## BaAgAs (Pnma)
ML-HSE06 results
predicted band gap: 0.6 eV